Values estimated by a neural network for possibly hypothetical materials (not simulated directly):

- K3Ta2AsSe11 in Cc: ML-r2SCAN+rVV10 average electron effective mass 1.57 m0
- MgMnP$_4$O$_{12}$ in C2/c: ML-DFT-r2SCAN average electron effective mass 0.54 m0
- WCe2O4 in Fd-3m: ML-r2SCAN+U average electron effective mass 0.88 m0
- RbTeS$_3$ in P$\bar{1}$: ML-r2SCAN+rVV10 average electron effective mass 0.64 m0
- SnTa2O6 in Ima2: ML-DFT-r2SCAN average electron effective mass 2.12 m0
- C$_{15}$H$_{14}$N$_2$O$_5$W in P2$_1$: ML-HSE06 with spin-orbit coupling where it matters, over all directions average electron effective mass 6.6 m0
- strontium manganese indium fluoride (Sr$_2$Mn$_3$InF$_{18}$) in Pnnm: ML-r2SCAN+U average electron effective mass 9.4 m0
- InScTeO$_6$ in P312: ML-DFT-r2SCAN average electron effective mass 0.39 m0